Estimated by a model fitted to DFT

tetragonal Pt3Ge(112) on top of orthorhombic BaSiN2(010); ML-r2SCAN+rVV10 (remark: this method failed a lab check: work of separation); work of interfacial separation: 1.48 J/m²
tetragonal Ba2ZrS4(001) on top of triclinic HfZrO4(001) [baddeleyite (001)]; ML-r2SCAN+rVV10; work of interfacial separation: 1.09 J/m²
cubic Ac(100) on top of cubic ScNi2(110); ML-r2SCAN+rVV10; work of interfacial separation: 2.78 J/m²
rhombohedral Ni3S2(10-11) on top of cubic BP(100); ML-r2SCAN+rVV10 (remark: this method failed a lab check: work of separation); work of interfacial separation: 2.11 J/m²
cubic KMnF3(100) on top of tetragonal LaSF(001); ML-r2SCAN+rVV10; work of interfacial separation: 0.92 J/m²
R-3m Ti5Al2C3(0001) on F-43m BP(111)B; ML-r2SCAN+rVV10 (remark: this method failed a lab check: work of separation); work of interfacial separation: 3.97 J/m²
tetragonal NbPd3(101) on top of trigonal SrGeTeO6(11-22); ML-r2SCAN+rVV10 (remark: this method failed a lab check: work of separation); work of interfacial separation: 4.2 J/m²
cubic Mo(110) on top of hexagonal LaCu2(0001); ML-r2SCAN+rVV10; work of interfacial separation: 3.69 J/m²